ML estimates for known or invented materials.

ML-B3LYP gives Sr2CaHfO7 (No. 2) an ε∞ of 3.22.
ML-DFT-r2SCAN predicts that NiPd2As4 (No. 82) has a bare plasma frequency ωpl of 3.86 eV.
ML-RPBE gives the (110) facet of cubic scandium dodecaboride a hydrogen adsorption energy calculated with the RPBE functional of -0.61 eV.
ML-HSE06+SOC predicts that an In0.25Ga0.75As0.125Sb0.875/In0.3125Al0.375Ga0.3125As0.6875Sb0.3125 heterostructure on a (001) InP substrate (remark: this method failed a lab check) has a valence band offset of In0.25Ga0.75As0.125Sb0.875 with respect to In0.3125Al0.375Ga0.3125As0.6875Sb0.3125 of 0.69 eV.
ML-r2SCAN+rVV10 predicts that amorphous N71Y15Al14 oxide (remark: a learned potential made the glass) has a formation energy per atom of -1.77 eV per atom.
ML-r2SCAN+rVV10 gives Mn6AuSi (No. 200) a bulk modulus of 93 GPa.
ML-r2SCAN+rVV10 with HSE06 band edges predicts that a tetragonal MoSi2 (110) contact to cubic SiC2N4 (111) (remark: this method failed a lab check) has an electron Schottky barrier of 2.78 eV.
ML-r2SCAN+rVV10 with HSE06 band edges gives a cubic CuI (110)/orthorhombic AlInN2 (100) [wurtzite (11-20)] heterostructure a valence band offset of CuI with respect to AlInN2 of 1.00 eV.
ML-r2SCAN+rVV10 gives hexagonal Ru (10-11)/rhombohedral RbHoSe2 (0001) (remark: this method failed a lab check) a W_sep of 0.43 J m-2.
ML-DFT-r2SCAN predicts that SrGa5CuNi3Ir (Pnma) has a bare plasma frequency ωpl of 4.11 eV.
ML-r2SCAN+rVV10 predicts that melt-quenched amorphous Si21.3Al13.2Y4.3O46.6N14.7 (remark: a learned potential made the glass) has a formation energy per atom of -2.64 eV per atom.
ML-DFT-r2SCAN gives amorphous Al2O3 with a crystalline PtTaN2 metal gate (remark: a learned potential made the glass; this method failed a lab check) an effective work function of 4.95 eV.
ML-r2SCAN+U predicts that Na3CrF6 (P21/c) has a bulk modulus of 53 GPa.
ML-r2SCAN+rVV10 gives melt-quenched amorphous Si33.3B8.3O16.9N41.4 (remark: a learned potential made the glass) a Young modulus of 192 GPa.
ML-r2SCAN with HSE06 band edges predicts that Zn on the Ca site (ZnCa) in Ca4ZnO5 (No. 79) (growth conditions giving the lowest defect formation energy) (remark: further charges may be stable) has an E_form (EF at midgap) of 0.39 eV.
ML-DFT-r2SCAN gives amorphous S96Y4 oxynitride with 9% N (remark: a learned potential made the glass) a formation energy per atom of -1.93 eV per atom.
ML-DFT-r2SCAN predicts that a neutral N vacancy (VN) in Ta3CoN (No. 2) (N-rich limit) has a formation energy E_f of 3.35 eV.
ML-RPBE predicts that the (010) facet of Cu4Te3Se (No. 31) has a hydrogen adsorption energy calculated with the RPBE functional of -0.14 eV.
ML-DFT-HSE06 gives the (110) facet of Sr2Y2O5 (No. 63) (from the bulk band edges) a valence band maximum below the vacuum level of 5.05 eV.
ML-r2SCAN+rVV10 gives C13H13IO5 (C2) a CBM effective mass of 7.3 m0.
an ML model of a learned potential gives melt-quenched amorphous silicon-antimony-tellurium-selenium (24 at.% Si, 23 at.% Sb, 12 at.% Te and 41 at.% Se) a mass density of 4.14 g/cm3.
ML-r2SCAN+rVV10 gives melt-quenched amorphous (Ti0.81Ge0.19)O2 (remark: a learned potential made the glass) a Young modulus of 107 GPa.
an ML model of a dielectric-dependent hybrid+SOC predicts that a Ba0.5Pb0.5Zr0.5Ge0.5O3/KNbO3 heterostructure on a (001) BaSnO3 substrate (remark: this method failed a lab check) has a conduction band offset of KNbO3 with respect to Ba0.5Pb0.5Zr0.5Ge0.5O3 of -1.99 eV.
ML-r2SCAN with HSE06 band edges predicts that a Sb-for-Sn substitution (SbSn) in Cu2HgSnS4 (No. 121) (remark: further charges may be stable) has an ε(−1/0) − Ev of 0.81 eV.